Surrogate-model predictions

{"formula": "trigonal Pr₂O₂Se(011̄1) on orthorhombic CaBr₂(110)", "xc": "estimated r2SCAN+rVV10", "ideal work of separation (W_sep) [J/m^2]": 0.42}
{"formula": "tetragonal Nb₅Si₃(100) on trigonal Ta₂N(101̄0)", "xc": "estimated r2SCAN+rVV10", "ideal work of separation (W_sep) [J/m^2]": 4.32}
{"formula": "hexagonal MoP(101̄0) on tetragonal CdZnTe₂(001) [zincblende (100)]", "xc": "estimated r2SCAN+rVV10", "remark": "this method failed a lab check: work of separation", "ideal work of separation (W_sep) [J/m^2]": 0.73}
{"formula": "hexagonal Nb₃Se₄(101̄0) on tetragonal Hf₃Ge₂(110)", "xc": "estimated r2SCAN+rVV10", "ideal work of separation (W_sep) [J/m^2]": 1.91}